{"formula": "K(110) on NiSi2(111) (fluorite structure)", "xc": "ML-r2SCAN+rVV10", "remark": "this method failed a lab check", "ideal work of separation [J m⁻²]": 1.21}
{"formula": "C-terminated WC(0001)–Nb(110) interface", "xc": "ML-r2SCAN+rVV10", "remark": "this method failed a lab check", "ideal work of separation [J m⁻²]": 6.59}